Estimates, from a fitted model

# ML-estimated band gap [eV]; ML-estimated Debye temperature Θ_D [K]; ML-estimated formation enthalpy [eV atom⁻¹]; ML-estimated bulk modulus B [GPa]; ML-estimated atomic volume Ω [Å³]
Ba2Mg3BeAs4 is 1.28, 309, -1.0, 48.0, 25
Ba2NaDy5V4O20 is 3.33, 377, -3.2, 93, 14.4
In4Pb3O12 [R-3] is 2.09, 338, -1.4, 170, 12.8
Rb2Sr2Sm2CoSe7 is 1.74, 196, -1.8, 34.6, 30
Pb0.1Mn0.9Cr2O4 is 2.65, 528, -2.3, 196, 10.9
MnC2(ON)2 is 4.59, 344, -0.76, 47.5, 13.0
LiCdAu5O9 is 2.00, 271, -0.53, 120, 12.7
AgZn2InSe4 is 1.42, 219, -0.64, 53, 25